Machine-learning estimates, not calculations

I4/mcm Ta5Si3(101) on Fm-3m ZrO2(111) by surrogate r²SCAN+rVV10 (remark: this method failed a lab check: work of separation) -> work of separation W_sep 1.75 J/m²
Fd-3m LaRh2(110) on Pm-3m HoHg(110) by surrogate r²SCAN+rVV10 -> work of separation W_sep 3.07 J/m²